Machine-learning estimates, not calculations

formula  theory  remark  interfacial work of separation [J/m²]
R-3m Pt3Te4(0001) on Pm-3n V3Si(100)  ML-estimated r2SCAN+rVV10  -  2.19
P21/m ZrTe3(001) on I4/mmm Ba2PbO4(001)  ML-estimated r2SCAN+rVV10  this method failed a lab check: work of separation  0.36
6H SiC(0001)B on a cubic Li₂O(111) substrate  ML-estimated r2SCAN+rVV10  -  2.02
Cmcm ZrSi2(010) on P21/c NdSe2(100)  ML-estimated r2SCAN+rVV10  this method failed a lab check: work of separation  1.66
cubic ZrB₁₂(111) on a cubic HoS(100) substrate  ML-estimated r2SCAN+rVV10  -  2.34
hexagonal CrSb(10-10) on a monoclinic As₂S₃(010) substrate  ML-estimated r2SCAN+rVV10  this method failed a lab check: work of separation  0.91
Pm-3m YPd3(100) on P-3m1 Ba5Ta4O15(0001)  ML-estimated r2SCAN+rVV10  this method failed a lab check: work of separation  1.07
rhombohedral LaCuO₂(01-12) on a monoclinic ZrSe₃(101) substrate  ML-estimated r2SCAN+rVV10  -  0.57
cubic Ti₃InN(111) on a hexagonal Hf(0001) substrate  ML-estimated r2SCAN+rVV10  -  4.12
monoclinic Pd₅B₂(100) on a tetragonal W₅Si₃(101) substrate  ML-estimated r2SCAN+rVV10  -  4.02
cubic HoRh(110) on an orthorhombic SrIn₂O₄(001) substrate  ML-estimated r2SCAN+rVV10  this method failed a lab check: work of separation  2.5
cubic Rh₂P(111) on a cubic Ca₃SnO(110) substrate  ML-estimated r2SCAN+rVV10  this method failed a lab check: work of separation  1.67
cubic LaRu₂(100) on a cubic Nb₃Au(111) substrate  ML-estimated r2SCAN+rVV10  -  4.23
CoAl(110) on top of Sr-terminated SrMoO₃(001)  ML-estimated r2SCAN+rVV10  this method has passed no lab check, and failed one on pairs that react  1.28
P63/mmc Mg(10-11) on P4/nmm Ta2Se(001)  ML-estimated r2SCAN+rVV10  -  0.59
Pnma YCrO3(001) on R-3m Ba3V2O8(01-12)  ML-estimated r2SCAN+rVV10  -  1.52
orthorhombic PtGe(001) on an orthorhombic PdGe(011) substrate  ML-estimated r2SCAN+rVV10  -  2.46
orthorhombic AlInN₂(100) [wurtzite (11-20)] on a tetragonal AgAuF₄(100) substrate  ML-estimated r2SCAN+rVV10  -  3.15
cubic Rh(100) on a hexagonal AlN(10-10) substrate  ML-estimated r2SCAN+rVV10  this method failed a lab check: work of separation  3.04
orthorhombic Ga(111) on a tetragonal Mo₃B₂(201) substrate  ML-estimated r2SCAN+rVV10  -  2.87
cubic ScPd₃(110) on a cubic InP(110) substrate  ML-estimated r2SCAN+rVV10  this method failed a lab check: work of separation  2.51
Pm-3m HoTl(100) on Pnma YF3(111)  ML-estimated r2SCAN+rVV10  this method failed a lab check: work of separation  1.29
Ga(010) on top of NaTaO₃(010)  ML-estimated r2SCAN+rVV10  this method failed a lab check: a work of adhesion's change between two substrates  0.54
cubic Ti₃AlC(100) on a rhombohedral PtCoO₂(0001) substrate  ML-estimated r2SCAN+rVV10  -  6.38
Ce(111) on top of MgAl₂O₄(001)  ML-estimated r2SCAN+rVV10  this method failed a lab check: a work of adhesion's change between two substrates  1.14
Fm-3m ScSb(100) on P6/mmm YGa2(11-20)  ML-estimated r2SCAN+rVV10  -  1.43
orthorhombic In₄Te₃(010) on a cubic BN(110) substrate  ML-estimated r2SCAN+rVV10  -  0.3
Y(0001) on Ca-ended CaTiO3(010) (orthorhombic perovskite structure)  ML-estimated r2SCAN+rVV10  this method failed a lab check: a work of adhesion's change between two substrates  1.46
hexagonal Zr(10-10) on a tetragonal K₂PdCl₄(111) substrate  ML-estimated r2SCAN+rVV10  this method failed a lab check: work of separation  2.31
Li(110) on HfSi2(101) (C49 structure)  ML-estimated r2SCAN+rVV10  this method has passed no lab check, and failed one on pairs that react  1.99
Y(0001) on top of PtSi(011)  ML-estimated r2SCAN+rVV10  this method has passed no lab check, and failed one on pairs that react  3.49
rhombohedral B(01-12) on a rhombohedral Al₂O₃(01-12) substrate  ML-estimated r2SCAN+rVV10  -  2.71